compound; symmetry; case; functional; remark; result
Fe8Sb; R-3; (10-10) surface; ML-r2SCAN meta-GGA; -; work function φ 4.30 eV
Ba4Zr3TeO12; Im-3m; -; ML-r2SCANh; without LO-TO splitting; ω_max(Γ) 765 cm-1
In6W25Au9; I4/mcm; -; ML-r2SCAN meta-GGA; -; direction-averaged coefficient of linear thermal expansion (CLTE) at room temperature 8.0 ×10⁻⁶ K⁻¹
Ba3Bi8Pd3; C2/m; -; ML-r2SCAN meta-GGA; -; predicted electronic band gap 0.00 eV
NbCr2 on N-terminated diamond(110); -; -; ML-r2SCAN meta-GGA; -; interface energy E_int 4.38 J/m2
ScTc4Ge2; Pnnm; -; ML-r2SCAN meta-GGA; -; incompressibility 203 GPa
GePO3F; P21/c; -; ML-r2SCAN and r2SCAN+rVV10; -; static k value 6.50
B3Ru2O9; R-3m; -; ML-r2SCAN meta-GGA; -; shear modulus of elasticity 67 GPa
Cs3CuO3; P-1; -; ML-r2SCAN meta-GGA; -; E_f -1.16 eV per atom
In3Ti on amorphous ZrO2 with 4.5 O/nm² between them; -; -; ML-r2SCAN meta-GGA; "a learned potential made the glass; this method failed a lab check"; EWF 4.07 eV
crystalline Al3VN4 on amorphous HfO2 with 2 O/nm² between them; -; -; ML-r2SCAN meta-GGA; "a learned potential made the glass; this method failed a lab check"; EWF 4.11 eV
VTi/a-HfO2 interface, interfacial oxygen 4.5 nm⁻²; -; -; ML-r2SCAN meta-GGA; "a learned potential made the glass; this method failed a lab check"; EWF 3.67 eV
melt-quenched amorphous silicon-carbon-oxygen (68 at.% Si, 25 at.% C and 7 at.% O, ρ = 2.712 g/cm³); -; -; ML-r2SCAN+rVV10; a learned potential made the glass; formation energy per atom (E_form) -0.07 eV per atom
HfMgSe3; Pnma; temperature: 300; ML-r2SCAN+rVV10; -; isotropic average of the lattice thermal conductivity tensor at room temperature without isotopic disorder (phonon Boltzmann equation, r2SCAN meta-GGA) 2.38 W/mK
Cr(110)/antifluorite-structured Na2O(110) interface; -; -; ML-r2SCAN+rVV10 with HSE06 band edges; -; φBn 0.09 eV
BaYCuS3; Cmcm; point defect Ba(Y), under the most favorable growth conditions for the defect; ML-r2SCAN+rVV10 with HSE06 band edges; further charges may be stable; defect formation enthalpy with the Fermi energy at midgap 1.18 eV
YMnZr2Ti4; R3m; -; ML-r2SCAN meta-GGA; -; shear modulus of elasticity 38.1 GPa
Cd(C5H3O2Cl2)(Cl3); P21/c; -; ML-r2SCAN meta-GGA; -; optical dielectric constant calculated with r2SCAN 2.86
Zr3PdZn4; P4/mmm; -; ML-r2SCAN meta-GGA; -; ħω_p 2.73 eV
AgNb3O8; Cm; -; ML-r2SCAN meta-GGA; -; CBM effective mass 1.54 m0
β-Al1.25In0.25Ga0.5O3/β-Al0.5In0.25Ga1.25O3 heterojunction grown on β-Ga2O3(010); -; -; an ML model of a dielectric-dependent hybrid + SOC; this method failed a lab check; valence-band offset (β-Al1.25In0.25Ga0.5O3 minus β-Al0.5In0.25Ga1.25O3) -0.24 eV
indium (In); I4/mmm; dilute limit of Mo doping; ML-r2SCAN meta-GGA; -; solution energy E_sol (elemental solute reference) 2.15 eV
Dy3Be3AlCu4Te11; P1; vacancy-mediated copper self-diffusion, ion charge: 1, path: the easiest; ML-HSE06 on a learned potential's paths; -; Em 0.74 eV
Li3Sb(110) covered by Ta5Ge3(110), coincidence cell 2; -; -; ML-r2SCAN+rVV10; this method failed a lab check; interface separation energy 1.88 J/m2